These calculated values have been blurred a little, so none is exact

monoclinic HfO2, Sn_Hf-Y_Hf complex by approximate HSE06 -> binding energy (positive if they attract) (Sn_Hf(-2) + Y_Hf(-1) → Sn_Hf–Y_Hf(-3)) -0.39 eV
α-Al2O3, Mg on Al's site next to interstitial H by approximate HSE06 -> +2/0 thermodynamic level (from VBM) -0.23 eV